# Surrogate-model predictions for materials that may not exist (not first-principles results)

Ba4Hg4S11 in #58
functional: ML-r²SCAN+rVV10 shifted to the HSE06 gap
birefringence at long wavelengths: 0.179

SrSc2SiO6 in #36
functional: ML-r²SCAN+U shifted to the HSE06 gap
birefringence at long wavelengths: 0.042

SrYLiS3 in #12
functional: ML-r²SCAN shifted to the HSE06 gap
birefringence at long wavelengths: 0.030

BaSn(SH)6 in #115
functional: ML-r²SCAN shifted to the HSE06 gap
birefringence at long wavelengths: 0.0214

Mg2Cr2VO2(PO4)3 in P1
functional: ML-r²SCAN+U shifted to the HSE06 gap
birefringence at long wavelengths: 0.089

SrSeS2 in #15
functional: ML-r²SCAN+rVV10 shifted to the HSE06 gap
birefringence at long wavelengths: 0.63

Na2La2In2SiO9 in #164
functional: ML-r²SCAN shifted to the HSE06 gap
birefringence at long wavelengths: 0.0243

RbTlAgGeBr6 in #62
functional: ML-r²SCAN+rVV10 shifted to the HSE06 gap
birefringence at long wavelengths: 0.36

Cs3K5InRhO10 in #14
functional: ML-r²SCAN shifted to the HSE06 gap
birefringence at long wavelengths: 0.194

Sr3Re2O7 in #139
functional: ML-r²SCAN shifted to the HSE06 gap
birefringence at long wavelengths: 0.145

Sn2TeH10C12O12 in #15
functional: ML-r²SCAN shifted to the HSE06 gap + spin-orbit coupling
birefringence at long wavelengths: 0.240

TlSO2F in #62
functional: ML-r²SCAN shifted to the HSE06 gap
birefringence at long wavelengths: 0.069

Ca3S2O7 in #36
functional: ML-r²SCAN+U shifted to the HSE06 gap
birefringence at long wavelengths: 0.056

C20H18I2N2O6Pd in #2
functional: ML-r²SCAN+rVV10 shifted to the HSE06 gap
birefringence at long wavelengths: 0.35

C4H17NiN3O10S in #2
functional: ML-r²SCAN+U+rVV10 shifted to the HSE06 gap
birefringence at long wavelengths: 0.108

Ba6Hf5S16 in #139
functional: ML-r²SCAN shifted to the HSE06 gap + spin-orbit coupling
birefringence at long wavelengths: 0.0169